Neural-network predictions.

Q: What does ML-HSE06 + spin-orbit coupling give for InAs/InAs0.8125P0.1875 on In0.1875Al0.8125Sb(001) (remark: this method failed a lab check)?
A: The electron barrier from the first layer into the second is 0.1 eV.

Task: estimate the ML-r2SCAN result for Os3Pt on top of a-Al2O3, with 4.5 interfacial O atoms per nm² (remark: a learned potential made the glass).
Answer: unrelaxed work of separation 1.7 J/m²

Q: What does ML-r2SCAN give for Sr5Ho8Zn4O21 in I4/m (remark: without LO-TO splitting)?
A: The highest zone-center phonon is 614 cm⁻¹.

Task: estimate the ML-r2SCAN+rVV10 with HSE06 band edges result for a hexagonal GaN (0001)A/BaSnO3 (100) junction.
Answer: valence offset (film less substrate) 0.8 eV

Q: What does ML-r2SCAN give for SrNi2AsP in I4/mmm?
A: The predicted band gap is 0.0 eV.

Q: What does ML-r2SCAN+rVV10 with HSE06 band edges give for a neptunium antisite on the barium site (NpBa) in Ba2CeNpS6 in P21/c (remark: further charges may be stable)?
A: The transition level above valence band (+1/0) is 1.5 eV.

Q: What does ML-PBEsol give for Hf4CN in P-3m1?
A: The predicted band gap is 0.0 eV.

Q: What does ML-HSE06 + spin-orbit coupling give for In0.25Ga0.75As0.125P0.875/In0.125Al0.625Ga0.25As0.125P0.875 on In0.625Ga0.375P(001) (remark: this method failed a lab check)?
A: The electron barrier from the first layer into the second is -0.2 eV.

Q: What does ML-HSE06 + spin-orbit coupling give for Al0.1875Ga0.8125As0.875P0.125/In0.875Ga0.125P on InP(001) (remark: this method failed a lab check)?
A: The electron barrier from the first layer into the second is -0.1 eV.

Task: estimate the ML-r2SCAN, quasi-harmonic to first order result for Sc6Fe16In7 in Pm.
Answer: mean linear thermal expansion at 300 K by r2SCAN 12 10⁻⁶/K

Q: What does ML-r2SCAN+rVV10 with HSE06 band edges give for Sb2Te3 monolayer contacted by ZrTe2 (remark: this method failed a lab check)?
A: The electron barrier is 0.4 eV.

Task: estimate the ML-HSE06 with spin-orbit coupling where it matters, averaged at 300 K, over all directions result for Li2ThTe3 in Fddd.
Answer: mean hole mass in HSE06 0.8 mₑ

Task: estimate the ML-r2SCAN result for Ag2ZnGa8 in C2/m.
Answer: phonon-limited resistivity at 300 K 22 μΩ cm

Task: estimate the ML-r2SCAN+rVV10 result for InRhCl6 in C2/m.
Answer: electron effective mass 2.4 electron masses

Task: estimate the ML-HSE06+D3 result for ordered K0.25Li0.75BC in P-3m1.
Answer: predicted band gap 1.2 eV

Q: What does ML-r2SCAN+U give for Bi2ZnPbO6 in R3 (at 300 K)?
A: The isotopically pure lattice thermal conductivity is 2.0 W/(m K).